Estimated by a model fitted to DFT

1. Yb(110) on a CaCd2Sb2(01-11) substrate: ML-predicted r²SCAN+rVV10 (remark: this method failed a lab check: work of separation) work of separation 1.66 J/m²
2. CuBr(110) on a Ge2ON2(110) substrate: ML-predicted r²SCAN+rVV10 work of separation 0.79 J/m²
3. Pd(111) on a SrSb2O6(11-20) substrate: ML-predicted r²SCAN+rVV10 (remark: this method failed a lab check: work of separation) work of separation 1.44 J/m²
4. Ni3S2(10-11) on a DyNiSb(100) substrate: ML-predicted r²SCAN+rVV10 (remark: this method failed a lab check: work of separation) work of separation 1.93 J/m²